These calculated values have been blurred a little, so none is exact

crystal & case & method & result \\
\hline
wurtzite AlN & Ga on Al's site next to Zr on Al's site & approximate HSE06 & complex binding energy for total charge +1 0.15 eV \\
ZB InP & one H atom in an interstitial position paired with a single Se atom replacing P at nearest-neighbour distance & approximate HSE06 & binding energy with the Fermi level at mid-gap -0.21 eV \\